Crystal; Symmetry; Functional; Electronic polarizability α_e [Å³ per formula unit]
tetragonal La₃MnGd₄O₁₄; I4mm; ML-DFT-HSE06; 42.5